| compound | space group | method | longitudinal elastic wave velocity (vl) [km/s] |
|---|---|---|---|
| YZn6Sn6 | P6/mmm | ML-r2SCAN | 3.62 |
| MgAu4O8 | #6 | ML-r2SCAN+U | 3.41 |
| NbKW2S8 | #25 | ML-r2SCAN+rVV10 | 3.37 |
| Y9Cr3In6Cu4Pd2 | P-6 | ML-r2SCAN | 4.38 |
| Cs3La2AuS4 | #11 | ML-r2SCAN+rVV10 | 3.14 |
| Y3ZrNbZn4Si6 | Immm | ML-r2SCAN | 6.11 |
| AgCu2LiF8 | #2 | ML-r2SCAN | 4.09 |
| CaWMoO6 | #163 | ML-r2SCAN+U | 5.41 |